Estimates, from a fitted model

Columns: ML-estimated volume per atom [Å³]; ML-estimated volume modulus [GPa]; ML-estimated formation enthalpy [eV per atom]; ML-estimated thermal conductivity λ [W/(m K)]; ML-estimated Debye temperature [K]
O2RbRu 16.88, 70, -1.30, 3.84, 275
AgS3SrY (C2/m, No. 12) 22.9, 59, -1.86, 1.31, 276
H2Li2O5W 11.79, 29.7, -1.95, 2.21, 319
HgK2S2 30.3, 20.9, -0.98, 1.18, 172
Si4W 14.01, 183, -0.22, 23.9, 608
LiHo3Pt2O8F2 12.05, 143, -2.64, 2.12, 338
BaRu4Tl12 24.4, 59, 0.02, 4.77, 155
K2O9P2Te (Pmmn, No. 59) 14.54, 44.4, -2.19, 2.13, 377
KTl 35.9, 15.0, -0.21, 3.03, 122
Cl6H4I2KV6 19.28, 27.9, -1.12, 1.88, 235
Cl2Er3KO4 17.92, 66, -3.42, 3.33, 297
CsCr9H5CBr5 (P4/nmm, No. 129) 16.56, 33.9, -0.50, 2.10, 253
Na7Si13 (R-3m, No. 166) 21.5, 41.9, -0.04, 5.2, 404
GeNa4Sb4Zn3 25.4, 31.6, -0.34, 1.16, 200
Rh2S9Cl6 24.4, 13.5, -0.43, 2.49, 184
BaCaO9S2V (P21/c, No. 14) 13.40, 62, -2.47, 1.87, 394